# Neural-network predictions for real and hypothetical materials (not simulated directly)

a-Ta<sub>0.7</sub>La<sub>0.3</sub>O<sub>2.2</sub>/ML MoSe<sub>2</sub> / ML-r²SCAN with hybrid band edges (remark: a learned potential made the glass; this method failed a lab check) / conduction-band offset ΔE<sub>c</sub> (Ta<sub>0.7</sub>La<sub>0.3</sub>O<sub>2.2</sub> minus MoSe<sub>2</sub>) 1.5 eV
a-Si<sub>0.9</sub>Al<sub>0.1</sub>O<sub>1.95</sub>/Ga<sub>2</sub>AsP / ML-r²SCAN with hybrid band edges (remark: a learned potential made the glass; this method failed a lab check) / conduction-band offset ΔE<sub>c</sub> (Si<sub>0.9</sub>Al<sub>0.1</sub>O<sub>1.95</sub> minus Ga<sub>2</sub>AsP) 3.5 eV
amorphous La0.7Al0.3O1.5 on monolayer WSe2 / ML-r²SCAN with hybrid band edges (remark: a learned potential made the glass; this method failed a lab check) / conduction-band offset ΔE<sub>c</sub> (La<sub>0.7</sub>Al<sub>0.3</sub>O<sub>1.5</sub> minus WSe<sub>2</sub>) 2.9 eV
a-Sc<sub>0.9</sub>Si<sub>0.1</sub>O<sub>1.55</sub>/GaSb / ML-r²SCAN with hybrid band edges (remark: a learned potential made the glass; this method failed a lab check) / conduction-band offset ΔE<sub>c</sub> (Sc<sub>0.9</sub>Si<sub>0.1</sub>O<sub>1.55</sub> minus GaSb) 2.4 eV
a-Sc<sub>0.9</sub>Ti<sub>0.1</sub>O<sub>1.55</sub>/GaN / ML-r²SCAN with hybrid band edges (remark: a learned potential made the glass; this method failed a lab check) / conduction-band offset ΔE<sub>c</sub> (Sc<sub>0.9</sub>Ti<sub>0.1</sub>O<sub>1.55</sub> minus GaN) 1.5 eV
amorphous Ho0.8Zr0.2O1.37Sb0.15 on GaN / ML-r²SCAN with hybrid band edges (remark: a learned potential made the glass; this method failed a lab check; 4f levels left out) / conduction-band offset ΔE<sub>c</sub> (Ho<sub>0.8</sub>Zr<sub>0.2</sub>O<sub>1.37</sub>Sb<sub>0.15</sub> minus GaN) 1.2 eV
a-Ge<sub>0.7</sub>Al<sub>0.3</sub>O<sub>1.85</sub>/4H-SiC / ML-r²SCAN with hybrid band edges (remark: a learned potential made the glass; this method failed a lab check) / conduction-band offset ΔE<sub>c</sub> (Ge<sub>0.7</sub>Al<sub>0.3</sub>O<sub>1.85</sub> minus 4H-SiC) 0.2 eV
a-Ge<sub>0.7</sub>Si<sub>0.3</sub>O<sub>2</sub>/GaN / ML-r²SCAN with hybrid band edges (remark: a learned potential made the glass; this method failed a lab check) / conduction-band offset ΔE<sub>c</sub> (Ge<sub>0.7</sub>Si<sub>0.3</sub>O<sub>2</sub> minus GaN) 1.6 eV
a-Hf<sub>0.6</sub>Ta<sub>0.4</sub>O<sub>1.34</sub>N<sub>0.57</sub>/Ge<sub>7</sub>Sn / ML-r²SCAN with hybrid band edges (remark: a learned potential made the glass; this method failed a lab check) / conduction-band offset ΔE<sub>c</sub> (Hf<sub>0.6</sub>Ta<sub>0.4</sub>O<sub>1.34</sub>N<sub>0.57</sub> minus Ge<sub>7</sub>Sn) 1.9 eV
amorphous Sc0.8P0.2O1.5 on monolayer MoSe2 / ML-r²SCAN with hybrid band edges (remark: a learned potential made the glass; this method failed a lab check) / conduction-band offset ΔE<sub>c</sub> (Sc<sub>0.8</sub>P<sub>0.2</sub>O<sub>1.5</sub> minus MoSe<sub>2</sub>) 2.5 eV
a-In<sub>0.7</sub>Si<sub>0.3</sub>O<sub>0.66</sub>N<sub>0.66</sub>/4H-SiC / ML-r²SCAN with hybrid band edges (remark: a learned potential made the glass; this method failed a lab check) / conduction-band offset ΔE<sub>c</sub> (In<sub>0.7</sub>Si<sub>0.3</sub>O<sub>0.66</sub>N<sub>0.66</sub> minus 4H-SiC) -1.5 eV
amorphous Ta0.9Nb0.1S2.5 on Si / ML-r²SCAN with hybrid band edges (remark: a learned potential made the glass; this method failed a lab check) / conduction-band offset ΔE<sub>c</sub> (Ta<sub>0.9</sub>Nb<sub>0.1</sub>S<sub>2.5</sub> minus Si) 0.8 eV
amorphous Ge0.8B0.2O1.9 on monolayer WS2 / ML-r²SCAN with hybrid band edges (remark: a learned potential made the glass; this method failed a lab check) / conduction-band offset ΔE<sub>c</sub> (Ge<sub>0.8</sub>B<sub>0.2</sub>O<sub>1.9</sub> minus WS<sub>2</sub>) 0.8 eV
a-Y<sub>0.8</sub>Sc<sub>0.2</sub>O<sub>1.5</sub>/SiGe<sub>3</sub> / ML-r²SCAN with hybrid band edges (remark: a learned potential made the glass; this method failed a lab check) / conduction-band offset ΔE<sub>c</sub> (Y<sub>0.8</sub>Sc<sub>0.2</sub>O<sub>1.5</sub> minus SiGe<sub>3</sub>) 2.3 eV
amorphous Mg0.7Sc0.3O1.15 on Ge / ML-r²SCAN with hybrid band edges (remark: a learned potential made the glass; this method failed a lab check) / conduction-band offset ΔE<sub>c</sub> (Mg<sub>0.7</sub>Sc<sub>0.3</sub>O<sub>1.15</sub> minus Ge) 2.6 eV
amorphous Nb0.7Mg0.3O2.05 on 4H-SiC / ML-r²SCAN with hybrid band edges (remark: a learned potential made the glass; this method failed a lab check) / conduction-band offset ΔE<sub>c</sub> (Nb<sub>0.7</sub>Mg<sub>0.3</sub>O<sub>2.05</sub> minus 4H-SiC) -0.1 eV